Estimated by a model fitted to DFT

## K2Se (110)/MgO2H2 (0001)
surrogate r2SCAN+rVV10 results
work of separation: 0.42 J/m²